Compound, Space group, Functional, Elastic modulus [GPa]
NpVMgO₆, No. 163, ML-r2SCAN, 174